Machine-learning estimates, not calculations

When a pair made of a copper interstitial and a cobalt interstitial (Cu<sub>i</sub>–Co<sub>i</sub>) in θ-alumina is calculated with estimated DFT-HSE06, the pairing energy (neutral pair from neutral constituents, > 0 is attractive) is 1.6 eV.